Surrogate-model predictions

wurtzite GaN, Cr_i defect with the C_N substitutional defect as its nearest neighbour by ML-estimated HSE06 (remark: shallow levels aren't counted) → (+3/+2) level measured from the valence band maximum 0.19 eV
germanium, nearest-neighbour pair of the Mn interstitial and a single As atom replacing Ge by estimated HSE06 → binding energy when E_F lies at mid-gap -0.08 eV
monoclinic HfO2, Cr atom at an interstitial site beside Se substituting for O by ML-estimated HSE06 (remark: shallow levels aren't counted) → transition level above valence band (+5/+4) 1.17 eV
α-Al2O3, N_O-Re_Al complex by ML-predicted HSE06 → pair binding energy at total charge +1 2.27 eV